| formula | space group | functional | static permittivity |
|---|---|---|---|
| Mg2NiTa2O8 | Cm | ML-DFT (r2SCAN) | 18.4 |